Properties predicted by machine learning for possibly hypothetical materials:

monoclinic F7 Fe1 Zr1 (P2_1/c, No. 14) by ML-r2SCAN → predicted energy gap 2.93 eV
amorphous B45C55 (1.738 g/cc) by ML-r2SCAN+rVV10 (remark: a learned potential made the glass) → E-modulus 169 GPa
triclinic Al2 Ca1 Si2 (P-1, No. 2), neutral Al vacancy, Al-rich by ML-r2SCAN → E_form 1.52 eV
Dy2O3(110) with a ScTaO4(110) overlayer by ML-r2SCAN+rVV10 with HSE06 band edges (remark: 4f levels left out) → VBO (film relative to the substrate) -0.20 eV
tetragonal Pt4 Sb4 Ti3 (I-42m, No. 121) by ML-r2SCAN+rVV10 (remark: without LO-TO splitting) → highest-frequency Γ mode without LO–TO splitting 275 cm^-1
hexagonal B2 K3 Nb3 O12 (P-62m, No. 189) by ML-r2SCAN (remark: without LO-TO splitting) → highest-frequency Γ mode without LO–TO splitting 1333 cm^-1
orthorhombic H12C18S3N4 (Amm2, No. 38), (302) surface, from the bulk band edges by ML-r2SCAN+rVV10 → ionization potential 5.19 eV
film of Ta(110) on BaF2(111) by ML-r2SCAN+rVV10 with HSE06 band edges → Schottky barrier to the conduction band 2.36 eV
tetragonal Br4 O1 W1 (I4, No. 79), Ca dopant on a W site by ML-r2SCAN+rVV10 with HSE06 band edges (remark: further charges may be stable) → acceptor ionization energy (0/1-) 0.49 eV
orthorhombic Ir1 Pr1 Sb1 (Pnma, No. 62) by ML-r2SCAN → bulk modulus 122 GPa
monoclinic Al1 Fe1 O3 (C2/m, No. 12), (100) surface by an ML model of the study of adsorption in HSE06+D4 (starting from r2SCAN's structures) → ΔE_F* (HSE06+D4) 2.04 eV
Sr2CaWO6 (P21/c) by ML-r2SCAN → mean κ_lat at 300 K with no phonon–isotope scattering (r2SCAN phonon BTE) 2.69 W m⁻¹ K⁻¹
Y2CoGe4 (Amm2), (100) surface by ML-r2SCAN → work function 3.92 eV
triclinic Al1 Ca2 Ge1 S8 Si1 (P-1, No. 2) by ML-r2SCAN+rVV10 → E_form -1.25 eV/atom
Y3AgSnS7 (P63) by ML-r2SCAN+rVV10 → mean κ_lat at 300 K with no phonon–isotope scattering (r2SCAN phonon BTE) 1.17 W m⁻¹ K⁻¹
solid solution of manganese in copper at a temperature of 850 K by ML-r2SCAN → grain boundary segregation free energy -0.23 eV
tetragonal Co1 Ni1 Sc1 Si3 (I4/mmm, No. 139), (111) surface by ML-r2SCAN → specific surface energy 1.80 J m⁻²
rhombohedral C6 Cr1 In2 Y1 (R3, No. 146) by ML-r2SCAN+U → predicted energy gap 0.00 eV
trigonal GeO2(01-11) contacted by NbSe3(001), fit 2 by ML-r2SCAN+rVV10 with HSE06 band edges (remark: this method failed a lab check) → Schottky barrier to the conduction band 1.48 eV
amorphous (SiO2)0.583(B2O3)0.19(ZrO2)0.226 by ML-r2SCAN with HSE06's shift (remark: a learned potential made the glass; this method failed a lab check) → predicted Tauc gap 6.00 eV
orthorhombic Cl1 F1 O2 S1 (Pca2_1, No. 29), (010) surface, from the bulk band edges by ML-r2SCAN → ionization potential 8.71 eV
film of K(110) on Zr-terminated Zr2SnC(0001) by ML-r2SCAN+rVV10 (remark: this method failed a lab check) → W_sep 1.07 J m⁻²
a-SiO2/a-HfO2 heterostructure with a ternary oxide interlayer of 50 cation% Na and 50 cation% Rb by ML-r2SCAN (remark: a learned potential made the glass; this method failed a lab check; the HfO2 is largely crystalline) → ΔVth -1.933 V
triclinic C7 Cr5 Si3 Ti8 (P-1, No. 2) by ML-r2SCAN → E_form -0.65 eV/atom
tetragonal Hf1 Mg1 Pt1 Zn1 (I-4m2, No. 119) by ML-r2SCAN → E_form -0.63 eV/atom
bilayer Ta4Cu2PdSe12 by ML-r2SCAN+rVV10 (remark: this method failed a lab check) → work of separation W_sep 0.340 J m⁻²
La4Hf3Co3Si6 (C2) by ML-r2SCAN → predicted energy gap 0.00 eV
orthorhombic La1 Mg1 N1 O1 (Pca2_1, No. 29), (010) surface, from the bulk band edges by ML-HSE06 → ionization potential 3.66 eV
monolayer GeS on Mo(110) by ML-r2SCAN+rVV10 with HSE06 band edges (remark: this method failed a lab check) → Schottky barrier to the conduction band 1.04 eV
orthorhombic B2 Hf1 Ni5 (Immm, No. 71) by ML-PBEsol → bulk modulus 241 GPa
Ge(110)/ZrGeTe4(010) by ML-r2SCAN+rVV10 (remark: this method failed a lab check) → W_sep 0.58 J m⁻²
orthorhombic Cs1 Fe1 S2 (Immm, No. 71), (011) surface by ML-r2SCAN+rVV10 → ionization potential 4.42 eV